About these data: all values are estimated by a machine-learned model of the named method and are neither calculated nor measured. Some random noise has been added.

Within the ML-r2SCAN+rVV10 approximation, the relaxed separation work for the Au(111)/Sc₂O₃(110) stack with Cl at a coverage of 1 ML between the layers (remark: this method failed a lab check: a work of adhesion's change between two substrates) takes the value 1.06 J/m2.
With exchange and correlation described by ML-r2SCAN+rVV10, the relaxed separation work for W(110) bonded to Ta-terminated tungsten carbide-structured TaN(0001) with an amount of Cl equivalent to 0.86 ML in between (remark: this method has passed no lab check, and failed one on pairs that react) is 1.14 J/m2.
Going by ML-r2SCAN+rVV10, the work of separation (relaxed, with the impurity staying on whichever surface gives the lower energy) for zinc blende-structured SiC(110) covered first with an amount of H equivalent to 0.44 ML and then with Ni(001) (remark: this method failed its lab check) should be 2.47 J/m2.
The ML-r2SCAN+rVV10 number for the separation energy per unit area (after relaxation, impurity kept on the side that minimizes the energy) of Rh(111) deposited over 1.2e15 atoms/cm² of B on IrO₂(110) (remark: this method has passed no lab check, and failed one on pairs that react) is 4.45 J/m2.
Applied to LiTaO₃(112̄0) coated with Ni(001), with Al at 0.71 monolayer coverage at the boundary (remark: this method failed a lab check: a work of adhesion's change between two substrates), ML-r2SCAN+rVV10 gives the relaxed work of separation as 1.9 J/m2.
Our ML-r2SCAN+rVV10 estimate of the interfacial work of separation for an overlayer of CuZn(110) on Sr₂TiO₄(001) with 1/4 ML of S at the buried interface (remark: this method failed a lab check: a work of adhesion's change between two substrates) is 0.52 J/m2.
In this work, the work of separation (relaxed separated slabs minus the joined interface, per unit area, with the impurity on its preferred side) for a film of Nb(110) on Ta₂B(101) with Mg at an areal density of 11.5 nm^-2 at the interface (remark: not checked against measurements) at the ML-r²SCAN level is 2.1 J/m2.
In this work, the relaxed work of separation (cost per unit area of detaching the film, with the impurity on the more favourable face) for the Sb(0001)/Sc₂O₃(110) junction incorporating a sheet density of 5.9e14 Al atoms per cm² (remark: this method failed a lab check: a work of adhesion's change between two substrates) at the ML-r2SCAN+rVV10 level is 1.3 J/m2.
The ML-r²SCAN value of the relaxed work of separation (impurity left on the energetically preferred surface) for Ag(111) on tetragonal zirconia-structured ZrO₂(001) with 3/4 ML of F between them (remark: not checked against measurements) is 1.06 J/m2.
ML-r2SCAN+rVV10 predicts the work of separation for an overlayer of Ru(0001) on LaAlO₃(101̄0) with 1.4e15 S atoms per square centimetre at the buried interface (remark: this method failed a lab check: a work of adhesion's change between two substrates) to be about 0.57 J/m2.
Entry for an overlayer of Sn(100) on PtSi(111) with Si at a coverage of 1 ML at the buried interface (remark: this method has passed no lab check, and failed one on pairs that react): ML-r2SCAN+rVV10 relaxed film-substrate work of separation = about 1.3 J/m2.
The entry for LiF(001) covered first with H at 0.50 monolayer coverage and then with Sn(100) (remark: not checked against measurements) records the ML-r²SCAN film-substrate work of separation (including relaxation, with the impurity remaining on the surface where it is more stable) as 0.07 J/m2.
For the Sc(0001)/Ta-terminated Ta₂B(001) stack with a sheet density of 7.5e14 F atoms per cm² between the layers (remark: not checked against measurements), the ML-r²SCAN relaxed separation work (lower of the values for leaving the impurity on the film or on the substrate) is 1.95 J/m2.
The ML-r²SCAN data give the separation energy per unit area (after relaxation, impurity kept on the side that minimizes the energy) for the Ru(0001)/Sr-terminated SrSnO₃(010) interface with 5.1 atoms/nm² of Cr (remark: not checked against measurements) as 2.5 J/m2.
